Ba3MnAg2C2 in Pmmn, orthorhombic by ML-DFT-r2SCAN => elastic constant C13 22 GPa